The ML-estimated formation enthalpy per atom of CaCeNb<sub>2</sub>O<sub>8</sub> takes the value -3.30 eV/at.. The ML-estimated formation enthalpy per atom of Ce<sub>5</sub>AlHg<sub>24</sub> takes the value -0.35 eV/at.. The ML-estimated formation enthalpy per atom of LaGeBrO<sub>3</sub> takes the value -2.80 eV/at.. The ML-estimated formation enthalpy per atom of ScBr3 takes the value -1.99 eV/at..